Machine-learning estimates, not calculations

Task: estimate the surrogate HSE06 result for the Si_N-C_i pair in wurtzite GaN (P63mc).
Answer: association energy for Si_N(+1) + C_i(+1) → Si_N–C_i(+2) 2.02 eV